ML estimates for materials that may not exist

ML-HSE06 with spin–orbit coupling run on Si0.8125Ge0.1875/AlAs heterojunction, coherently strained to (001)-oriented Si0.375Ge0.625 finished: predicted band gap Eg of Si0.8125Ge0.1875 = 0.8 eV